These calculated values have been blurred a little, so none is exact.

The approximate r2SCAN+rVV10 result for the work of separation of Fm-3m MgS(100) on Cmc21 SrBi2Ta2O9(100) is about 1.7 J/m².
With exchange and correlation described by approximate r2SCAN, the upper bound on the migration barrier (in all three dimensions) for Ni migration by the interstitial mechanism in GeO2 (P3121, α-quartz, charge +1, unpaired electrons: 1) is 0.91 eV.
Within the approximate HSE06 approximation, the binding energy (positive if they attract) (between neutral defects) for a defect pair of a Cl-on-C substitution and a Mg-on-Si substitution in 4H-SiC (P63mc, #186) takes the value about 5.89 eV.
This section concerns the B impurity occupying Si site 5 in layer 1 of an amorphous Ti0.50Si0.50 contact to Si (1 Ti and 4 Si neighbors, wide sample 6), whose segregation energy from the bulk in approximate HSE06+SOC is -0.90 eV.
If approximate HSE06 is used for an oxygen–silicon divacancy in zircon (ZrSiO4) (remark: v_O–v_Si can rearrange into a lower defect; v_Si(0) can rearrange into a lower defect; the host may rearrange around v_Si(0); v_Si can rearrange into a lower defect), the resulting binding energy (positive if they attract) (between neutral defects) is 5.87 eV.
In approximate HSE06, the migration barrier (in all three dimensions) associated with N migration by the interstitial mechanism in GeO2 (P42/mnm, rutile, charge +1) is about 0.67 eV.
For reference, the approximate r2SCAN with HSE06 band edges hole barrier for largely disordered LaY on a-ZrO2, with 7 interfacial O atoms per nm² (remark: a learned potential made the glass; doubtful) is 4.1 eV.
For vacancy-assisted diffusion of substitutional Mo on Rh sites in fcc Rh (Fm-3m, #225), the vacancy formation energy expected from approximate r2SCAN is 1.7 eV.
Q: What is the approximate r2SCAN+rVV10 with HSE06 band edges valence offset (film less substrate) for R-3m AgScO2(0001) covered by R-3c NdAlO3(0001) (remark: 4f levels left out)? A: -1.24 eV.
The short answer is that the approximate HSE06 binding energy (positive if they attract) (Fermi level at the host's own trapped hole's level) for a defect pair of a Sc-on-Hf substitution and a W-on-Hf substitution in monoclinic ordered Hf0.5Zr0.5O2 (Pc, #7, ordered alloy) (remark: the host may rearrange around Sc_Hf(+1)) is 0.32 eV.
Evaluating the electron barrier from the lower sheet into the upper for monolayer Mo0.5W0.5Te2 stacked on monolayer MoTeS with approximate r2SCAN+rVV10 with HSE06 band edges gives 1.1 eV.
For a defect pair of Si on the Hf site and Si on the Hf site in hafnon (HfSiO4), the transition level below conduction band (0/-2) expected from approximate HSE06 is about 3.03 eV.
The approximate r2SCAN transition level above valence band (+2/+1) for a defect pair of a La-on-Ca substitution and an O-on-F substitution in cubic CaF2 (remark: the host may rearrange around La_Ca–O_F(+2)) is about 0.1 eV.
Going by approximate r2SCAN+rVV10, the work of separation for P6422 TaSi2(10-11) on C2/m Ni3Sn4(20-1) should be about 2.06 J/m².
We report the approximate r2SCAN upper bound on the migration barrier (in all three dimensions) for Ni migration by the interstitial mechanism in GeO2 (P3121, α-quartz, charge +2, unpaired electrons: 2) as about 1.12 eV.
